Machine-learning estimates, not calculations

Q: What does estimated HSE06 give for N on C's site next to interstitial Mn in 4H-SiC in P63mc?
A: The binding energy (attraction positive) for N_C(+1) + Mn_i(+2) → N_C–Mn_i(+3) is -0.98 eV.

Task: estimate the ML-predicted HSE06 result for Mg on Si's site next to interstitial N in α-quartz SiO2.
Answer: binding energy (positive if they attract) (Fermi level at the conduction band's bottom) -1.48 eV

Task: estimate the ML-estimated HSE06 result for C on the O site paired with Mg on the La site in hexagonal La2O3 in P-3m1.
Answer: fixed-charge binding energy for C_O(-2) + Mg_La(-1) → C_O–Mg_La(-3) -0.14 eV

Task: estimate the surrogate HSE06 result for Ni at an interstitial site with Te occupying one O site as its nearest neighbour in orthorhombic Si2N2O.
Answer: Fermi-level-dependent binding energy at the conduction band's bottom 0.05 eV

Task: estimate the surrogate HSE06 result for a complex of Mn at a Zn site and a Re_Zn substitution in crystalline InGaZnO4, with Ga and Zn ordered in rows.
Answer: energy lowering upon pairing, Mn_Zn(0) + Re_Zn(+2) → Mn_Zn–Re_Zn(+2) 0.31 eV

Q: What does ML-HSE06 give for the first-neighbour pair formed by I on the O sublattice and P substituting for O in anatase TiO2 in I41/amd?
A: The neutral-state association energy is 1.48 eV.

Task: estimate the surrogate HSE06 result for a complex of As in place of one N atom and an Y_Ga substitution in wurtzite GaN in P63mc.
Answer: binding energy (positive if they attract) (As_N(+1) + Y_Ga(0) + 3 h⁺ → As_N–Y_Ga(+4)) 0.01 eV

Task: estimate the estimated HSE06 result for a nearest-neighbor pair of a Fe_Zr substitution and an Al_Zr substitution in monoclinic ZrO2 in P21/c.
Answer: binding energy with the Fermi level at mid-gap -0.03 eV

Task: estimate the ML-HSE06 result for an interstitial vanadium atom paired with fluorine at the phosphorus position in zinc-blende GaP in F-43m.
Answer: binding energy (positive if they attract) (between neutral defects) 1.54 eV

Task: estimate the ML-HSE06 result for a nearest-neighbor pair of Se on the O site and a N atom occupying an O site in polar orthorhombic HfO2.
Answer: equilibrium binding energy at the host's own trapped hole's level -3.28 eV

Q: What does ML-estimated HSE06 give for the La_Hf-N_i complex in HfZrO4 in Pc (an ordered alloy)?
A: The reaction energy gain for La_Hf(-1) + N_i(-1) → La_Hf–N_i(-2) is 0.19 eV.

Task: estimate the estimated HSE06 result for the nearest-neighbour pair of Ge on the Mg sublattice and the Ti-on-Mg substitution in MgO in Fm-3m.
Answer: binding energy (positive if they attract) (Ge_Mg(0) + Ti_Mg(+1) → Ge_Mg–Ti_Mg(+1)) 0.35 eV

Q: What does ML-HSE06 give for a Mg_Si substitution next to a nickel atom at an interstitial site in diamond cubic Si in Fd-3m?
A: The complex binding energy, Mg_Si(0) + Ni_i(0) → Mg_Si–Ni_i(0) is 1.2 eV.

Q: What does surrogate HSE06 give for a single Sn atom replacing Al with Be substituting for Al as its nearest neighbour in wurtzite AlN in P63mc?
A: The binding energy (positive if they attract) (Be_Al(-1) + Sn_Al(+1) → Be_Al–Sn_Al(0)) is 0.7 eV.

Q: What does ML-estimated HSE06 give for the Hf_Si-V_N pair in beta-Si3N4?
A: The binding energy, neutral complex from neutral partners is 1.78 eV.

Q: What does ML-HSE06 give for S on Ge's site next to interstitial Cu in germanium?
A: The charge-conserving binding energy for S_Ge(0) + Cu_i(+1) → S_Ge–Cu_i(+1) is 0.79 eV.

Task: estimate the ML-predicted HSE06 result for the 1NN complex of the Zn monovacancy with interstitial N in wurtzite ZnO.
Answer: binding energy (attraction positive) for v_Zn(0) + N_i(+1) → v_Zn–N_i(+1) 3.46 eV

Task: estimate the estimated DFT-HSE06 result for a substitutional zirconium impurity at the scandium site adjacent to vanadium at an interstitial site in cubic scandia in Ia3̄, No. 206.
Answer: pair binding energy (Zr_{Sc}[-] + vanadiumᵢ[0] → (Zr_{Sc}-vanadiumᵢ)[-], energy released on pairing) 0.91 eV

Q: What does ML-predicted HSE06 give for Nb on the Mo site next to W replacing a Mo atom in molybdenite (MoS2) in P63/mmc?
A: The binding energy (attraction positive) for Nb_Mo(-1) + W_Mo(0) → Nb_Mo–W_Mo(-1) is -0.13 eV.

Q: What does estimated HSE06 give for interstitial Mn immediately neighbouring interstitial Li in BN in F-43m?
A: The binding energy (Fermi level at the conduction band's bottom) is 1.69 eV.

Task: estimate the estimated HSE06 result for substitutional silicon on the arsenic sublattice next to interstitial lithium in zinc-blende GaAs.
Answer: binding energy (positive if they attract) (between neutral defects) 1.72 eV

Task: estimate the ML-predicted HSE06 result for an extra Li atom between lattice sites with S at a site normally held by O as its nearest neighbour in bixbyite In2O3 in Ia-3.
Answer: energy lowering upon pairing, S_O(+2) + Li_i(+1) → S_O–Li_i(+3) -0.49 eV

Q: What does estimated HSE06 give for an extra Cu atom between lattice sites next to Cu at an interstitial site in fluorite CaF2?
A: The equilibrium binding energy at the conduction band's bottom is 0.12 eV.

Q: What does ML-estimated HSE06 give for the first-neighbour pair formed by a single B atom replacing In and the Li_i defect in In0.5Ga0.5As, with In and Ga in alternate (001) planes (the real alloy is mostly random)?
A: The complex binding energy, B_In(0) + Li_i(+1) → B_In–Li_i(+1) is -0.07 eV.

Q: What does estimated HSE06 give for Sc at a Sn site beside F at an O site in rutile SnO2?
A: The binding energy (positive if they attract) (F_O(+1) + Sc_Sn(0) → F_O–Sc_Sn(+1)) is 0.53 eV.

Task: estimate the surrogate HSE06 result for As on Ge's site next to P on Ge's site in quartz-type GeO2.
Answer: complex binding energy with E_F at mid-gap -0.76 eV

Q: What does estimated HSE06 give for copper in place of one gallium atom paired with a Sc_Ga substitution in β-Ga2O3 in C2/m?
A: The equilibrium binding energy at the host's own trapped hole's level is 0.06 eV.

Task: estimate the ML-HSE06 result for the Sc_Hf-Ta_Hf pair in HfSiO4 in I41/amd.
Answer: neutral-state association energy 4.71 eV

Task: estimate the ML-HSE06 result for the 1NN complex of Nb on the La sublattice with the Ba_La substitutional defect in rhombohedral perovskite LaAlO3.
Answer: defect-pair binding energy for Ba_La(-1) + Nb_La(+1) → Ba_La–Nb_La(0) 0.29 eV

Task: estimate the ML-HSE06 result for C on the Se sublattice next to Ca substituting for W in 2H-WSe2.
Answer: binding energy of the complex formed via C_Se(0) + Ca_W(0) + h⁺ → C_Se–Ca_W(+1) 1.26 eV

Task: estimate the ML-HSE06 result for one Se atom in place of a host C atom paired with Ge at a site normally held by C at nearest-neighbour distance in diamond.
Answer: binding energy associated with Ge_C(0) + Se_C(+1) → Ge_C–Se_C(+1) -0.95 eV

Q: What does ML-estimated HSE06 give for As on Al's site next to a vacancy of Al in alpha-Al2O3 in R-3c?
A: The binding energy of the complex formed via As_Al(+2) + v_Al(-3) → As_Al–v_Al(-1) is 2.9 eV.